the interface between Nb (110) and Y$_{2}$SiO$_{5}$ (001) was studied in ML-r2SCAN+rVV10 (remark: this method failed a lab check), where its work of interfacial separation per unit area equals 1.4 J m-2.
the interface between Ca (111) and Mo$_{2}$N (100) was studied in ML-r2SCAN+rVV10 (remark: this method failed a lab check), where its work of interfacial separation per unit area equals 2.1 J m-2.
Ir(111) on La2SiO5(−101) (X1 oxyorthosilicate structure) was studied in ML-r2SCAN+rVV10 (remark: this method failed a lab check), where its work of interfacial separation per unit area equals 1.2 J m-2.
Within ML-r2SCAN+rVV10, the interface between Cu (001) and CaF$_{2}$ (110) (remark: this method failed a lab check) is found to have a work of interfacial separation per unit area of 0.5 J m-2.
Within ML-r2SCAN+rVV10, the interface between Cu$_{3}$Au (111) and tetragonal zirconia-structured HfO$_{2}$ (101) (remark: this method failed a lab check) is found to have a work of interfacial separation per unit area of 0.9 J m-2.
the interface between Al (111) and B$_{2}$O$_{3}$ (01$\bar{1}$1) was studied in ML-r2SCAN+rVV10 (remark: this method failed a lab check), where its work of interfacial separation per unit area equals 0.2 J m-2.
the interface between Mg (0001) and HfSi (111) was studied in ML-r2SCAN+rVV10 (remark: this method failed a lab check), where its work of interfacial separation per unit area equals 1.8 J m-2.
Within ML-r2SCAN+rVV10, the interface between Cu (001) and NiGe (210) (remark: this method failed a lab check) is found to have a work of interfacial separation per unit area of 2.6 J m-2.
Cd(0001) on Sc2Si2O7(111) (thortveitite structure) was studied in ML-r2SCAN+rVV10 (remark: this method failed a lab check), where its work of interfacial separation per unit area equals 0.4 J m-2.
the interface between Sb (0001) and CoSi (110) was studied in ML-r2SCAN+rVV10 (remark: this method failed a lab check), where its work of interfacial separation per unit area equals 0.9 J m-2.
Within ML-r2SCAN+rVV10, the interface between Cu (111) and TaC (110) (remark: this method failed a lab check) is found to have a work of interfacial separation per unit area of 3.7 J m-2.
Within ML-r2SCAN+rVV10, the interface between Al$_{3}$Sc (111) and W-terminated WC (0001) (remark: this method failed a lab check) is found to have a work of interfacial separation per unit area of 4.0 J m-2.
the interface between RuAl (110) and CaTiO$_{3}$ (001) was studied in ML-r2SCAN+rVV10 (remark: this method failed a lab check), where its work of interfacial separation per unit area equals 1.4 J m-2.
Within ML-r2SCAN+rVV10, the interface between Zn (0001) and V$_{2}$C (110) (remark: this method failed a lab check) is found to have a work of interfacial separation per unit area of 3.1 J m-2.
Within ML-r2SCAN+rVV10, the interface between Cu (001) and C49-structured TiSi$_{2}$ (001) (remark: this method failed a lab check) is found to have a work of interfacial separation per unit area of 3.2 J m-2.
Within ML-r2SCAN+rVV10, Ir(001) on BaF2(111) (fluorite structure) (remark: this method failed a lab check) is found to have a work of interfacial separation per unit area of 0.7 J m-2.